Machine-learned estimates follow: all values approximate what the named method would give, and none is a calculation or measurement. Some random noise has been added.

Using surrogate hybrid DFT (HSE06), we find that the association energy (positive = bound) for neutral pair from neutral constituents for Pd on Ge's site next to interstitial Ag in zinc-blende SiGe (F-43m, an ordered alloy) is 1.93 eV.
Going by surrogate hybrid DFT (HSE06), the incremental binding energy (separate cluster and interstitial minus the combined complex, all neutral) for an interstitial lithium atom attached to the Si4V cluster in diamond-cubic Ge (Fd-3m) should be 1.25 eV.
Applied to a substitutional antimony atom neighboring chlorine in an interstitial position in diamond cubic Si (Fd-3m), surrogate hybrid DFT (HSE06) gives the pairing energy for neutral defects (> 0 is attractive) as 0.3 eV.
For the complex formed when a single oxygen interstitial joins a single AsV defect in diamond cubic Si (Fd-3m), the incremental binding energy (separate cluster and interstitial minus the combined complex, all neutral) expected from surrogate hybrid DFT (HSE06) is about 2.7 eV.
The surrogate hybrid DFT (HSE06) binding energy (positive if they attract) (between neutral defects) for Cd on Si's site next to Hf on Si's site in diamond cubic Si (Fd-3m) is 1.21 eV.
When an interstitial fluorine atom attached to a dopant-vacancy complex of composition C2V in diamond cubic Si (Fd-3m) (remark: all defects neutral) is treated with surrogate hybrid DFT (HSE06), the stepwise interstitial binding energy is about 3.1 eV.
In this work, the interstitial detachment energy (cost of moving the added interstitial far from the cluster, all species neutral) for diamond-cubic Ge (Fd-3m) containing the Pt_i defect attached to the Sb3V cluster at the surrogate hybrid DFT (HSE06) level is 2.6 eV.
With exchange and correlation described by surrogate hybrid DFT (HSE06), the complex binding energy (isolated defects minus complex) for neutral defects for the Pt–Ni complex (Ptᵢ–Ni_Si) in Si-I is about 1.85 eV.
Property: attachment energy (one extra neutral interstitial joining a neutral cluster, positive if bound); system: the defect in diamond-cubic germanium (Fd-3m) made by adding a single fluorine interstitial to the C3V complex; surrogate hybrid DFT (HSE06) value: 2.5 eV.
Surrogate hybrid DFT (HSE06) incremental interstitial binding energy for the manganese interstitial added to a cluster of three Bi substituted next to a vacancy in Si-I (remark: all defects neutral): 0.99 eV.
The value we adopt for the surrogate hybrid DFT (HSE06) cumulative binding energy of a vacant site bordered by one C and two Sn in substitutional positions in Si (remark: all defects neutral) is about 2.4 eV.
